Machine-learning estimates, not calculations

Cmcm Y3Ge4(001) on P42/mnm MoO2(100) by estimated r²SCAN+rVV10 → work of separation 1.8 J/m²
Sc (0001) bonded to orthorhombic perovskite-type YAlO3 (001) by estimated r²SCAN+rVV10 (remark: this method failed a lab check: a work of adhesion's change between two substrates) → work of separation 2.52 J/m²
La2O2S (0001)/BaSe3 (100) by estimated r²SCAN+rVV10 → work of separation 0.99 J/m²
TiSi2 (010) [Cmcm]/CsF (110) by estimated r²SCAN+rVV10 (remark: this method failed a lab check: work of separation) → work of separation 0.69 J/m²
fcc Co (110)/trigonal GeO2 (01-11) by estimated r²SCAN+rVV10 (remark: this method failed a lab check: work of separation) → work of separation 1.9 J/m²
Ti3Al (0001)/BiNbO4 (100) by estimated r²SCAN+rVV10 (remark: this method failed a lab check: work of separation) → work of separation 3.3 J/m²
IrO2 (110)/CdZnTe2 (100) [zincblende (110)] by estimated r²SCAN+rVV10 (remark: this method failed a lab check: work of separation) → work of separation 1.52 J/m²
Tl (0001) bonded to baryte-type BaSO4 (100) by estimated r²SCAN+rVV10 (remark: this method failed a lab check: a work of adhesion's change between two substrates) → work of separation 0.42 J/m²
MoC (10-10)/BaSnO3 (110) by estimated r²SCAN+rVV10 (remark: this method failed a lab check: work of separation) → work of separation 2.15 J/m²
Ni (100)/SrSnO3 (101) by estimated r²SCAN+rVV10 (remark: this method failed a lab check: work of separation) → work of separation 2.35 J/m²
Ce (111) bonded to B-terminated CuAl2-type W2B (001) by estimated r²SCAN+rVV10 (remark: this method has passed no lab check, and failed one on pairs that react) → work of separation 3.52 J/m²
Hf (0001) bonded to TiAl-terminated antiperovskite-type Ti3AlN (001) by estimated r²SCAN+rVV10 (remark: this method has passed no lab check, and failed one on pairs that react) → work of separation 3.55 J/m²